AlAu2Pt (P4mm, tetragonal) by ML-r2SCAN meta-GGA -> universal anisotropy factor A_U 1.37
Bi6S2Se6Te (P-1, triclinic) by ML-r2SCAN+rVV10 -> universal anisotropy factor A_U 1.47
TiNi2Rh2Si (I4/mmm) by ML-r2SCAN meta-GGA -> universal anisotropy factor A_U 0.75
As2CaNi4 (P42/mnm, tetragonal) by ML-r2SCAN meta-GGA -> universal anisotropy factor A_U 0.270
B2Cl8Mn (I41/acd, tetragonal) by ML-r2SCAN meta-GGA -> universal anisotropy factor A_U 0.58
GeS27Zn26 (F-43m, cubic) by ML-r2SCAN meta-GGA -> universal anisotropy factor A_U 0.99
Ge2La2Se (R-3m, rhombohedral) by ML-r2SCAN+rVV10 -> universal anisotropy factor A_U 2.50
ordered Mg0.5Zn0.5Al (P6/m, hexagonal) by ML-r2SCAN meta-GGA -> universal anisotropy factor A_U 0.259